Approximate values: calculated results with some random noise added.

[approximate hybrid DFT (HSE06)] The binding energy E_b (neutral defects, positive = bound) for the As_Ge–N_Ge pair in diamond-cubic germanium is about 1.8 eV.
System: substitutional Mn on the Al or Ga site at the AlN/GaN(0001) heterointerface (2.85×10¹⁴ cm⁻²) (remark: a nearly equal site gives another shift); functional: approximate DFT (r2SCAN); segregation energy from bulk AlN: 0.02 eV.
As for the Sm2O2Te (102)/NdSF (001) interface (remark: 4f levels left out), the conduction band offset ΔE_c (positive if lower in NdSF) with approximate r2SCAN+rVV10 with HSE06 band edges comes out at 1.37 eV.
The approximate HSE06 + SOC prediction for the valence band offset ΔE_v (positive if lower in In0.125Al0.875P0.875Sb0.125) of the GaAs/In0.125Al0.875P0.875Sb0.125 interface, coherently strained to (001)-oriented GaAs is 0.49 eV.
Checked the approximate DFT (r2SCAN) lowest total energy found for defects 4.54 Å apart minus that of the nearest pair in the 0 charge state for the Cd_Ga–O_N pair in wurtzite gallium mononitride and got 0.68 eV.
For the SrTiN2 (001)/La2Sn2O7 (100) interface, the valence band offset ΔE_v (positive if lower in La2Sn2O7) expected from approximate r2SCAN+rVV10 with HSE06 band edges is 1.94 eV.
With the approximate DFT (r2SCAN) functional, the lowest total energy found for defects 4.56 Å apart minus that of the nearest pair in the +3 charge state for the F_O–Vac_O pair in rhombohedral lanthanum aluminium oxide (R-3c) works out to about -0.12 eV.
In approximate DFT (r2SCAN), the upper-bound migration energy E_m parallel to the (0 0 1) plane associated with vacancy-assisted diffusion of substitutional Cl on O sites in β-gallium sesquioxide (1+ charge state) is 4.44 eV.
[approximate HSE06 + SOC] The valence band offset ΔE_v (positive if lower in InAs) for the Ga0.0625Al0.9375Sb/InAs interface, coherently strained to (001)-oriented Al0.9375Ga0.0625Sb is 0.0 eV.
For the S_C–H_i pair in carbon (C) (Fd-3m), the binding energy E_b (S_C^{+1} + H_i^{0} → (S_C–H_i)^{+1}, positive = bound) expected from approximate hybrid DFT (HSE06) is about 2.7 eV.
According to approximate dielectric-dependent hybrid + SOC, the valence band offset ΔE_v (positive if lower in Sr0.5Pb0.5Sn0.25Ti0.75O3) for the YScO3/Sr0.5Pb0.5Sn0.25Ti0.75O3 interface, coherently strained to (001)-oriented SrTiO3 equals -1.1 eV.
The approximate r2SCAN+rVV10 with HSE06 band edges data give the valence band offset ΔE_v (positive if lower in PtSSe) for monolayer PtSSe stacked on monolayer MoSTe (remark: this method failed a lab check: barrier for holes) as about 1.68 eV.
Approximate DFT (r2SCAN) | vacancy-assisted diffusion of substitutional Mg on Rh sites in fcc elemental rhodium | formation energy ΔE_f per vacancy | 1.6 eV
System: vacancy-assisted diffusion of substitutional Si on Ga sites in zinc-blende gallium(III) antimonide (2- charge state); functional: approximate hybrid DFT (HSE06); maximum saddle-point energy of jumps in which the solute moves: 2.39 eV.
In this work, the valence band offset ΔE_v (positive if lower in Sr2PdO3) for the DyNiSb (110)/Sr2PdO3 (001) interface (remark: 4f levels left out) at the approximate r2SCAN+rVV10 with HSE06 band edges level is 1.39 eV.
The approximate DFT (r2SCAN) value of the lowest total energy found for defects 4.41 Å apart minus that of the nearest pair in the 0 charge state for a vacancy of O next to a vacancy of Sn in alpha-SnO (P4/nmm) is 0.35 eV.
Approximate PBE0 | S on O's site next to interstitial F in monoclinic HfO2 (P21/c) (remark: S_O–F_i(+3) can rearrange into a lower defect; S_O–F_i can rearrange into a lower defect; the host may rearrange around S_O–F_i(+3)) | (+2/+3) triple donor level above the valence band | about 2.49 eV
